# Surrogate-model predictions for possibly hypothetical materials (not calculations)

ML-r2SCAN+rVV10 with HSE06 band edges run on Pna21 MgGeN2(010) on Fm-3m SrTe(100) finished: hole barrier from the film into the substrate = -1.52 eV